# Predictions of a model fitted to DFT

When SrLiNbO4 (space group Cmcm) is calculated with ML-DFT-r2SCAN, the modulus of elasticity is 77 GPa.